Estimated by a model fitted to DFT

ML-estimated HSE06 predicts that Y on C's site next to a vacancy of C in 4H-SiC (P63mc) has a binding energy evaluated at the valence band's top of 0.7 eV.

surrogate HSE06 gives a complex of As substituting for Mg and Sc substituting for Mg in MgO (Fm-3m) (remark: shallow levels aren't counted) a location of ε(+2/0) above the valence band edge of 4.36 eV.

ML-estimated HSE06 gives B on Zr's site next to Mg on Zr's site in monoclinic ZrO2 (remark: shallow levels aren't counted) a (0/-1) level measured from the valence band maximum of 1.18 eV.

ML-predicted HSE06 predicts that Si on As's site next to interstitial Mn in zinc-blende GaAs (remark: shallow levels aren't counted) has a transition level above valence band (+1/0) of 0.69 eV.

estimated HSE06 gives Ni in place of one Ge atom beside Fe on the Si site in zinc-blende SiGe (F-43m) (an ordered alloy) a complex binding energy, Fe_Si(+1) + Ni_Ge(0) → Fe_Si–Ni_Ge(+1) of 0.66 eV.

surrogate HSE06 gives the B_Hf-C_i pair in HfO2 (Pca21) an energy gain upon B_Hf(-1) + C_i(-2) → B_Hf–C_i(-3) of 1.34 eV.

estimated HSE06 predicts that interstitial Ta diffusion in LaAlO3 (R-3c) (rhombohedral, charge +5) has a migration barrier of 3.55 eV.

ML-HSE06 predicts that Ge on C's site next to a vacancy of C in diamond (C) (remark: shallow levels aren't counted) has a transition level below conduction band (+1/0) of 5 eV.

ML-estimated HSE06 gives the 1NN complex of a single Cl interstitial with one Ge atom in place of a host Si atom in diamond cubic Si (Fd-3m) a E_B (neutral) of -0.05 eV.

estimated HSE06 predicts that a nearest-neighbor pair of Ni at an Al site and a Mn atom occupying an Al site in wurtzite AlN has a charge-neutral pair binding energy of 0.59 eV.

ML-estimated HSE06 gives the first-neighbour pair formed by Mn on the Ga sublattice and a single Y atom replacing Ga in hexagonal GaN an equilibrium binding energy at the conduction band's bottom of 0.08 eV.

ML-estimated HSE06 predicts that Sn substituting for Mo next to substitutional F on the S site in 2H-MoS2 (P63/mmc) has a binding energy (positive if they attract) (F_S(0) + Sn_Mo(-1) → F_S–Sn_Mo(-1)) of 1.46 eV.

estimated HSE06 gives one Hf atom in place of a host Zn atom and one La atom in place of a host Zn atom side by side in wurtzite ZnO an energy released by the reaction Hf_Zn(+2) + La_Zn(+1) → Hf_Zn–La_Zn(+3) of -0.77 eV.

ML-predicted HSE06 predicts that a nearest-neighbor pair of a carbon atom at an interstitial site and a boron atom occupying a silicon site in β-Si3N4 has a complex binding energy for total charge -1 of 1.19 eV.

ML-predicted HSE06 gives the nearest-neighbour configuration of one Ta atom in place of a host Ga atom and Ca on the Ga sublattice in beta-Ga2O3 (C2/m) a reaction energy gain for Ca_Ga(0) + Ta_Ga(+2) → Ca_Ga–Ta_Ga(+2) of 0.47 eV.

ML-predicted HSE06 gives a single N atom replacing O directly beside one C atom in place of a host O atom in θ-Al2O3 (remark: shallow levels aren't counted) a transition level above valence band (+1/0) of 3.5 eV.

ML-estimated HSE06 gives the Ni_i defect paired with Fe occupying one B site at nearest-neighbour distance in h-BN (P63/mmc) (remark: shallow levels aren't counted) a thermodynamic 0/-1 level above the valence band of 3.68 eV.

ML-predicted HSE06 predicts that the C-on-Ge substitution paired with the Cu-on-Ge substitution at nearest-neighbour distance in quartz-type GeO2 (remark: shallow levels aren't counted) has a transition level for +1/0 relative to the VBM of 0.8 eV.

estimated HSE06 predicts that Na substituting for Ti and substitutional Ga on the O site on neighbouring sites in rutile TiO2 has a binding energy of the +2 complex of 1.5 eV.

estimated r2SCAN gives Cl_O bound to a nearest-neighbour O vacancy in charge state -1 in HfSiO4 (zircon-type) a migration energy of 4.43 eV.

surrogate HSE06 gives a single I atom replacing O as a nearest neighbour of Ga on the Si sublattice in alpha-quartz SiO2 (P3221) (remark: shallow levels aren't counted) a +1/0 level relative to the VBM of 1.96 eV.

ML-estimated r2SCAN gives the 0 state of interstitial As in ZnTe (zinc-blende) a long-range migration barrier of 0.44 eV.

estimated HSE06 gives a single Au atom replacing Ge immediately neighbouring H at an interstitial site in germanium (remark: shallow levels aren't counted) a 0/-1 thermodynamic level (from VBM) of 0.36 eV.

estimated HSE06 predicts that Li on In's site next to Mo on In's site in bixbyite In2O3 (Ia-3) (remark: shallow levels aren't counted) has a thermodynamic charge transition level (+2/+1) from the valence band of 0.29 eV.